Surrogate-model predictions

estimated r²SCAN+rVV10 gives the In(101)/Ta2Si(101) interface (remark: this method has passed no lab check, and failed one on pairs that react) a W_sep of 2.25 J m⁻².
estimated r²SCAN+rVV10 gives Fm-3m SnF3(110) on Fd-3m C(110) a W_sep of 0.97 J m⁻².
estimated r²SCAN+rVV10 predicts that an orthorhombic RuP2(010)/orthorhombic Sr3As4(010) junction has a W_sep of 1.02 J m⁻².
estimated r²SCAN+rVV10 gives Pm-3n Nb3Te(100) on I4/mmm Ca4Sb2O(001) (remark: this method failed a lab check: work of separation) a W_sep of 1.31 J m⁻².
estimated r²SCAN+rVV10 predicts that P63/mmc MoTe2(0001) on P-4m2 InGaSb2(100) [zincblende (110)] has a W_sep of 0.26 J m⁻².
estimated r²SCAN+rVV10 gives a 413 MAX phase AlTi4N3(0001)/orthorhombic Cs2S3(110) junction (remark: this method failed a lab check: work of separation) a W_sep of 1.47 J m⁻².
estimated r²SCAN+rVV10 predicts that Im-3m Li(110) on Pm-3m LaSn3(100) has a W_sep of 1.6 J m⁻².
estimated r²SCAN+rVV10 predicts that an orthorhombic Ca3VN3(100)/tetragonal Ca4Sb2O(001) junction has a W_sep of 0.87 J m⁻².
estimated r²SCAN+rVV10 predicts that Pm-3m ScRh3(110) on I41/amd ScVO4(101) (remark: this method failed a lab check: work of separation) has a W_sep of 1.96 J m⁻².
estimated r²SCAN+rVV10 gives a rhombohedral Bi(0001)/cubic ZnSe(110) junction (remark: this method failed a lab check: work of separation) a W_sep of 0.35 J m⁻².
estimated r²SCAN+rVV10 gives a cubic LaPb3(100)/orthorhombic PtSi(100) junction a W_sep of 2.32 J m⁻².
estimated r²SCAN+rVV10 predicts that a fcc Pt(111)/Heusler Co2MnSn(110) junction has a W_sep of 4.24 J m⁻².
estimated r²SCAN+rVV10 predicts that a hexagonal SrPd5(11-21)/orthorhombic Mo2C(010) junction has a W_sep of 3.72 J m⁻².
estimated r²SCAN+rVV10 gives an orthorhombic W2C(010)/tetragonal FeNi(001) junction a W_sep of 5.1 J m⁻².
estimated r²SCAN+rVV10 gives a tetragonal CrO2(100)/TaN(10-11) [P-6m2] junction a W_sep of 3.66 J m⁻².
estimated r²SCAN+rVV10 predicts that a hexagonal NbAu2(10-10)/fcc Au(100) junction has a W_sep of 3.91 J m⁻².
estimated r²SCAN+rVV10 gives Pm-3m ScAl3(111) on Fm-3m Pb(110) a W_sep of 1.3 J m⁻².
estimated r²SCAN+rVV10 predicts that a B2 YAg(110)/pyrochlore Bi2Ir2O7(100) junction has a W_sep of 4.07 J m⁻².
estimated r²SCAN+rVV10 gives a monoclinic TiO(001)/hexagonal YCu5(11-21) junction a W_sep of 2.26 J m⁻².
estimated r²SCAN+rVV10 predicts that the Cu(001)/brookite-type TiO2(110) interface (remark: this method failed a lab check: a work of adhesion's change between two substrates) has a W_sep of 0.92 J m⁻².
estimated r²SCAN+rVV10 gives a cubic CoSi(100)/tetragonal BAsO4(100) junction (remark: this method failed a lab check: work of separation) a W_sep of 0.6 J m⁻².
estimated r²SCAN+rVV10 gives an orthorhombic TiSi(001)/tetragonal TeO2(110) junction (remark: this method failed a lab check: work of separation) a W_sep of 2.35 J m⁻².
estimated r²SCAN+rVV10 predicts that a tetragonal ZrAl3(001)/cubic Pd13Te3(100) junction has a W_sep of 4.36 J m⁻².
estimated r²SCAN+rVV10 predicts that the AgMg(110)/RuO2(101) interface (remark: this method has passed no lab check, and failed one on pairs that react) has a W_sep of 2.46 J m⁻².
estimated r²SCAN+rVV10 predicts that a B2 HoMg(100)/tetragonal Rb2HgO2(001) junction (remark: this method failed a lab check: work of separation) has a W_sep of 0.97 J m⁻².
estimated r²SCAN+rVV10 predicts that a hexagonal MoTe2(0001)/orthorhombic SrSi6N8(110) junction has a W_sep of 0.35 J m⁻².
estimated r²SCAN+rVV10 predicts that a hexagonal Re(0001)/hexagonal PbI2(0001) [4H polytype] junction (remark: this method failed a lab check: work of separation) has a W_sep of 0.46 J m⁻².
estimated r²SCAN+rVV10 gives a C15 NdPt2(110)/orthorhombic GdAlO3(100) junction (remark: this method failed a lab check: work of separation) a W_sep of 1.99 J m⁻².
estimated r²SCAN+rVV10 gives P6/mmm AlB2(0001) on F-43m SiC(111)A (remark: this method failed a lab check: work of separation) a W_sep of 4.46 J m⁻².
estimated r²SCAN+rVV10 gives a L12 HfIr3(100)/cubic Cu3TaS4(100) junction (remark: this method failed a lab check: work of separation) a W_sep of 1.96 J m⁻².
estimated r²SCAN+rVV10 gives Fm-3m LaH2(110) on I-4 Zr3Te(110) a W_sep of 1.83 J m⁻².
estimated r²SCAN+rVV10 gives a cubic YPt3(110)/orthorhombic InGaN2(100) [wurtzite (11-20)] junction (remark: this method failed a lab check: work of separation) a W_sep of 2.54 J m⁻².